Machine-learning estimates, not calculations

Formula, Functional, Remark, Work of separation [J/m²]
Y₂C₃ (110)/NaInS₂ (101̄4), surrogate r²SCAN+rVV10, this method failed a lab check: work of separation, 1.8
PtS (101)/Cu₂WS₄ (001), surrogate r²SCAN+rVV10, -, 0.2
WSi₂ (001)/Ba₂PdF₆ (100), surrogate r²SCAN+rVV10, this method failed a lab check: work of separation, 1.8
Mg₂NF (001)/NaI (100), surrogate r²SCAN+rVV10, -, 0.3